These calculated values have been blurred a little, so none is exact

With approximate HSE, we obtain for the B_Si–Na_i complex in Si an association energy (isolated defects minus complex) for Fermi energy at mid-gap of 0.11 eV.
With approximate HSE, we obtain for the O_i–O_i complex in HfO2 (space group Pca21) (remark: O_i–O_i(-4) may not be converged) a (−2/−4) level relative to the valence band maximum of 2.17 eV.
Calculations on nitrogen diffusing interstitially in SiO2 (space group P3221) (α-quartz, 3- charge state) with approximate r²SCAN (remark: r2SCAN's barrier changed by +0.39 eV from the smaller supercell to the larger, so it may not be converged in the cell's size; In r2SCAN another form that isn't compact lies up to 0.2 eV below the one that the barrier counts from; The lowest form's or the saddle's largest moves, in the smaller cell and then in HSE06, add up to over 0.8 Å, so HSE06's value is less sure) yield a 3D migration energy barrier E_m of 2.07 eV.
With approximate HSE, we obtain for the F_O–V_O complex in anatase (TiO2) an association energy (isolated defects minus complex) for neutral pair from neutral constituents of -0.62 eV.